Learned estimates of DFT results (not first-principles results)

With ML-r²SCAN, we obtain for Th4C3 (C2/m, monoclinic) a σ_abs/V for a small spherical nanoparticle in water at λ = 400–700 nm of 16.6 μm²/μm³.

Calculations on Mn3Nb2V3FeNi3 (P4/mmm) with ML-r²SCAN yield a σ_abs/V for a small spherical nanoparticle in water at λ = 400–700 nm of 10.4 μm²/μm³.

With ML-r²SCAN, we obtain for Ni3Zn2Au (P4/mmm, tetragonal) a σ_abs/V for a small spherical nanoparticle in water at λ = 400–700 nm of 23.7 μm²/μm³.

Calculations on MnTe2Pt3Rh2 (P42mc, tetragonal) with ML-r²SCAN yield a σ_abs/V for a small spherical nanoparticle in water at λ = 400–700 nm of 13.3 μm²/μm³.